This document contains no calculations or measurements, only machine-learned estimates of what each named method would give. Some random noise has been added.

We consider one Mo atom in an interstitial position attached to a single S4V defect in Ge (remark: all defects neutral), for which the ML-HSE06 interstitial-to-cluster binding energy is 2.0 eV.
The short answer is that the ML-r2SCAN interfacial dopant segregation energy for the ZrGe/SiGe(001) interface with a single Nb interstitial (remark: an idealized interface) is -3.04 eV.
The ML-r2SCAN+rVV10 relaxed work of separation (impurity left on the energetically preferred surface) for Ga(010) on Ta-ended tungsten carbide-type TaN(10-11) with 5.2 atoms of S per square nanometre between them (remark: this method has passed no lab check, and failed one on pairs that react) is 1.6 J/m2.
Within the ML-HSE06 approximation, the defect-pair binding energy (all species neutral, positive for attraction) for O at an interstitial site and the Fe_i defect side by side in wurtzite BeO takes the value 4.03 eV.
This section concerns the nearest-neighbour pair of the Pd-on-Ge substitution and one Nb atom in place of a host Ge atom in SiGe, ordered as zinc blende (the real alloy is random), whose neutral-state binding energy in ML-HSE06 is 1.8 eV.
For a film of Ir(001) on IrO2(110) (rutile structure) with 11.3 atoms of B per square nanometre at the interface (remark: this method has passed no lab check, and failed one on pairs that react), the interfacial work of separation (both surfaces relaxed, impurity retained by the one that binds it more strongly) expected from ML-r2SCAN+rVV10 is 3.4 J/m².
Applied to an interface holding 5.3e14 atoms/cm² of F between Mo(110) and polar orthorhombic hafnia-type HfO2(100) (remark: this method failed a lab check: a work of adhesion's change between two substrates), ML-r2SCAN+rVV10 gives the relaxed separation energy per unit area as 2.22 J/m2.
The binding energy (cost of moving the two defects far apart, all species neutral) that ML-HSE06 assigns to Y occupying one Si site paired with the Mn-on-Si substitution at nearest-neighbour distance in silicon is 2.2 eV.
Applied to a single Ni interstitial located at the Si(001)/Cd boundary (remark: an idealized interface), ML-r2SCAN gives the dopant segregation energy (positive if the dopant prefers the semiconductor interior to every interface site) as about -0.9 eV.
Evaluating the interfacial work of separation for an overlayer of TiN(001) on WSi2(001) (molybdenum disilicide structure) with 12.2 C atoms per square nanometre at the buried interface (remark: not checked against measurements) with ML-r2SCAN gives about 0.1 J/m².
ML-r2SCAN best-site segregation energy for the amorphous Ga2O3/Si(001) heterointerface hosting one O atom in an interstitial position (remark: an idealized interface; a learned potential made the glass): about -1.3 eV.
Result for Nb(110) on La2O3(0001) (A-type sesquioxide structure) with S impurities at 4.3e14 cm⁻² trapped beneath the film (remark: not checked against measurements), ML-r2SCAN level, relaxed work of separation (impurity left on the energetically preferred surface): 1.4 J/m2.
